Q: What does ML-DFT (r2SCAN) give for Mn2CoNi (space group P4/mmm)?
A: The lead of parallel spins over the best other order is 93 meV per magnetic atom.

Task: estimate the ML-DFT (r2SCAN) result for ordered TiSi0.75Ge0.25 (space group R-3m).
Answer: magnetic moment 0.000 μB per atom